Values estimated by a neural network:

Within ML-r2SCAN+rVV10, CdMg2Se3 (0 1 0) (Cmc21, no. 36) is found to have a γ_surf of 0.5 J/m².
Within ML-r²SCAN, the a-SiO2/crystalline NiPt interface (remark: a learned potential made the glass; this method failed a lab check) is found to have an effective metal work function of 5.0 eV.
the a-HfO2/Ti3Al interface, with 7 O/nm² at the interface was studied in ML-r²SCAN (remark: a learned potential made the glass), where its work of adhesion Wad for rigid separation equals 3.4 J/m².
Within ML-r2SCAN+rVV10, a cubic InP(110)/orthorhombic CsS(010) stack (remark: this method failed a lab check) is found to have an ideal work of separation (W_sep) of 0.6 J/m².
Within ML-HSE06, SrCu2La2O6 (I4/mcm, no. 140) is found to have an estimated band gap of 2.9 eV.
VHo3ON4 (I4/mcm, no. 140) was studied in ML-HSE06 (remark: 4f levels left out), where its estimated band gap equals 2.0 eV.
Within ML-HSE06, ordered Zr0.5Hf0.5O2 (Cmmm, no. 65) is found to have an ion-clamped dielectric constant of 4.2.
Within ML-r²SCAN, the a-Al2O3/crystalline ScWN2 interface (remark: a learned potential made the glass) is found to have a work of adhesion Wad for rigid separation of 1.6 J/m².
IrRhTi2 (P4/mmm, no. 123) was studied in ML-r²SCAN, where its shear modulus equals 75 GPa.
monolayer WSi2N4 on Mo(110) was studied in ML-r2SCAN+rVV10 with HSE06 band edges (remark: this method failed a lab check), where its n-type SBH equals 0.3 eV.
NpCa5N5 (1 1 -1) (C2/m, no. 12) was studied in ML-r²SCAN, where its ionisation energy equals 2.2 eV.
BeCs2Br4 (I212121, no. 24) was studied in ML-HSE06, where its estimated band gap equals 5.9 eV.
Within ML-r²SCAN, the Cr impurity in Pd at T = 800 K is found to have a Gibbs free energy of grain boundary segregation of -0.1 eV.
Lu and Si on each other's sites in Lu2MnSi4 (Amm2) (charge: 0) was studied in ML-r²SCAN, where its defect formation energy E_form of a closely spaced antisite pair equals 3.0 eV.
Within ML-r2SCAN+rVV10, amorphous Cr60Si40 oxide (remark: a learned potential made the glass) is found to have a Young's modulus of 50 GPa.
Within ML-r2SCAN+U, PMoO4 (R-3m, no. 166) is found to have an electron effective mass m* of 2.5 m_0.
a-AlLaTiOx (Al:La:Ti = 45:34:21) was studied in ML-r2SCAN with HSE06's shift (remark: a learned potential made the glass; this method failed a lab check), where its estimated optical band gap (Tauc) equals 4.7 eV.
The (010) surface of Cu2CdSnSeS3 (Cm) was studied in ML-r²SCAN, where its r²SCAN adsorption energy of F equals 0.1 eV.
Within ML-r2SCAN on a learned potential's paths, Sc diffusion via vacancies in Sc3NRu2 (P4/mmm, no. 123) (path: the easiest) is found to have a barrier height for migration of 1.3 eV.
Bi2Pb2Te4Se (P-3m1, no. 164) was studied in ML-r2SCAN+rVV10, where its isotope-pure κph at T = 300 K, averaged over directions (BTE, r2SCAN) equals 1.0 W m⁻¹ K⁻¹.
the β-In0.5Al0.5GaO3/β-AlGaO3 heterojunction, (010) orientation, at the in-plane lattice constant of β-Al0.75Ga1.25O3 was studied in an ML model of a dielectric-dependent hybrid+SOC (remark: this method failed a lab check), where its valence band lineup (β-Al0.5In0.5GaO3 measured from β-AlGaO3) equals 0.3 eV.
Within ML-r2SCAN+rVV10 with HSE06 band edges, monolayer GeS on Co(0001) (remark: this method failed a lab check) is found to have an n-type SBH of 1.0 eV.
Within ML-r2SCAN+rVV10, Fm-3m LaP(100) on P63/mmc V2AlC(0001) (remark: this method failed a lab check) is found to have an ideal work of separation (W_sep) of 2.7 J/m².
MnLa2As2S8 (C2/c, no. 15) was studied in ML-r2SCAN+U, where its electron effective mass m* equals 3 m_0.
Ni3Fe5ZnSc3O16 (Cm, no. 8) was studied in ML-r2SCAN+U, where its effective mass (holes) equals 2.2 m_0.
Within ML-r2SCAN+rVV10 with HSE06 band edges, IrTe2/1L WSSe (S side down) (remark: this method failed a lab check) is found to have an n-type SBH of 0.8 eV.
Within ML-r²SCAN, In7YP8 (Cm, no. 8) is found to have a shear modulus of 28 GPa.
LaRhCuZn (Pmma) was studied in ML-r²SCAN, where its Drude plasma energy ħΩ_p equals 3.9 eV.
Within ML-r2SCAN+rVV10 with HSE06 band edges, the monoclinic La2Si2O7(001)/marcasite-type OsSb2(010) heterointerface is found to have a valence band lineup (La2Si2O7 measured from OsSb2) of -2.9 eV.
Within ML-r2SCAN+rVV10 with HSE06 band edges, a tetragonal Mo3B2(100)/orthorhombic Sr2Si(001) stack (remark: this method failed a lab check) is found to have an n-type SBH of 0.4 eV.
Ni–Fe–B amorphous alloy (47 at.% Ni, 25 at.% Fe and 28 at.% B) was studied in ML-r²SCAN (remark: a learned potential made the glass), where its density equals 7.8 g/cm3.
a perovskite KMgH3(100)/orthorhombic Pb2OClF(010) stack was studied in ML-r2SCAN+rVV10 (remark: this method failed a lab check), where its ideal work of separation (W_sep) equals 0.3 J/m².